Learned estimates of DFT results for possibly hypothetical materials.

Task: estimate the ML-r²SCAN result for a neutral N vacancy in NaBaN (P42/mmc) (N-rich).
Answer: E_f 0.8 eV

Q: What does ML-r²SCAN give for a neutral vacant S site in monoclinic V₆Sr₈S₁₉ (P2/m) (S-rich growth conditions)?
A: The E_f is 1.6 eV.

Task: estimate the ML-r²SCAN result for a neutral vacant O site in rhombohedral FeCoO₃ (R3̄) (O-rich growth conditions).
Answer: E_f 3.9 eV

Q: What does ML-r²SCAN give for a neutral vacant O site in orthorhombic PdNa₂O₃ (Immm) (O-rich growth conditions)?
A: The E_f is 2.0 eV.